Learned estimates of DFT results for possibly hypothetical materials (not simulated directly).

Within ML-r2SCAN+rVV10 with HSE06 band edges, a Se-on-Sr antisite defect in Sr5GeSe3S3 [C2/c] (in the growth that favours it most) (remark: further charges may be stable) is found to have a formation energy with Fermi level in mid gap of 2.01 eV. A neutral missing Hf atom in ZnHf2 [P63/mmc] (Hf-rich) was studied in ML-r²SCAN, where its formation energy equals 2.14 eV. Within ML-r²SCAN, Pd8In7Zn7Ca3Sr3 [P-3m1] is found to have a formation energy of -0.56 eV/atom. Within ML-r2SCAN+rVV10, ML MoSe2 contacted by NiSi2(110) is found to have a unrelaxed work of separation of 0.37 J/m². Within ML-r²SCAN, Th2Te3F2 [R3m] (at 300 K) is found to have an isotopically pure lattice thermal conductivity of 3.6 W/(m K). A dilute Sb solute in Pt [Fm-3m] was studied in ML-r²SCAN, where its heat of solution from its element equals -0.57 eV. Cu2RhY3 [P4/mmm] was studied in ML-r²SCAN, where its plasma frequency equals 4.84 eV. a-Ga0.66Mg0.34OxNy (N/(N+O) = 0.12) was studied in ML-r²SCAN (remark: a learned potential made the glass), where its predicted gap with tail states equals 2.70 eV. Mo2TaScHf3 [Cmmm] was studied in ML-r²SCAN, where its bulk modulus equals 127 GPa. Ba2Ge3Si [Fmmm] was studied in ML-r²SCAN, where its shear modulus equals 24.9 GPa. Within ML-HSE, Cu6Y2Si3As6O21 [P21/c] is found to have a predicted band gap of 3.05 eV. Nb3VBMo10W6 [Cmcm] was studied in ML-r²SCAN, where its shear modulus equals 127 GPa.